Estimated by a model fitted to DFT

At the ML-DFT-HSE06 level, V(Hf)-Ni(i) in ferroelectric orthorhombic HfO2 shows a binding energy of the complex (energy cost of separating the pair) for V(Hf)′′′′ + Ni(i)^•• ⇌ (V(Hf)–Ni(i))′′ of 3.92 eV.